Rough figures, taken from calculations and perturbed at random

{"formula": "Y2O3", "sg": "Ia-3", "case": "Zr migration by the vacancy mechanism, bixbyite, on Y's site, paired with a vacancy of Y, charge -2", "xc": "approximate r2SCAN", "E_mig for 3D diffusion [eV]": 3.48}
{"formula": "elemental silicon", "sg": "Fd-3m", "case": "migration of the In_Si–V_Si pair, diamond-cubic, neutral charge state, unpaired electrons: 1", "xc": "approximate r2SCAN", "E_mig for 3D diffusion [eV]": 2.32}
{"formula": "zinc monoselenide", "sg": "F-43m", "case": "migration of the lanthanum interstitial, zinc-blende, 3+ charge state", "xc": "approximate HSE06", "E_mig for 3D diffusion [eV]": 0.58}
{"formula": "SiGe", "sg": "F-43m", "case": "migration of the cobalt interstitial, ordered zinc-blende, 1+ charge state, unpaired electrons: 2", "xc": "approximate HSE06", "E_mig for 3D diffusion [eV]": 0.53}
{"formula": "gallium sesquioxide", "sg": "C2/m", "case": "migration of the nickel interstitial, β-phase, 1+ charge state, unpaired electrons: 1", "xc": "approximate r2SCAN", "ΔEm ([0 1 0] direction) [eV]": 0.15}
{"formula": "InGaAs2", "sg": "P-4m2", "case": "migration of the chromium interstitial, ordered zinc-blende, 1+ charge state, unpaired electrons: 5", "xc": "approximate HSE06", "Em in the (0 0 1) plane [eV]": 0.84}
{"formula": "boron nitride", "sg": "P63/mmc", "case": "migration of the vanadium interstitial, hexagonal, 2+ charge state, unpaired electrons: 3", "xc": "approximate r2SCAN", "Em in the (0 0 1) plane [eV]": 1.4}
{"formula": "indium monophosphide", "sg": "F-43m", "case": "migration of the tin interstitial, zinc-blende, 2+ charge state", "xc": "approximate r2SCAN", "E_mig for 3D diffusion [eV]": 0.96}
{"formula": "zinc monoxide", "sg": "P63mc", "case": "migration of the sodium interstitial, wurtzite, 1+ charge state", "xc": "approximate HSE06", "Em in the (0 0 1) plane [eV]": 1.04}
{"formula": "diindium trioxide", "sg": "Ia-3", "case": "migration of the Fe_In–V_In pair, bixbyite, 3- charge state, unpaired electrons: 5", "xc": "approximate HSE06", "E_mig for 3D diffusion [eV]": 2.25}
{"formula": "germanium(IV) oxide", "sg": "P3121", "case": "migration of the sulfur interstitial, α-quartz, 2+ charge state", "xc": "approximate r2SCAN", "E_mig for 3D diffusion [eV]": 1.26}
{"formula": "Al2O3", "sg": "R-3c", "case": "Fe migration by the interstitial mechanism, corundum, charge +3, unpaired electrons: 1", "xc": "approximate HSE06", "remark": "1 of the search's elastic bands or relaxations gave no result, which could hide a lower path; If the spin changes on the way, to 3 unpaired electrons, the barrier in r2SCAN in the smaller cell could be as low as 3.35 eV; If the spin changes on the way, to 5 unpaired electrons, the barrier in r2SCAN could be as low as 2.87 eV; In HSE06 the form with 5 unpaired electrons is 0.38 eV lower, and its own barrier is 2.80 eV", "ΔEm ([0 0 1] direction) [eV]": 3.62}